ML estimates (not calculations).

ML-r²SCAN+rVV10 with HSE06 band edges gives Sb(0001) on top of TeO2(101) an n-type Schottky barrier of 1.66 eV.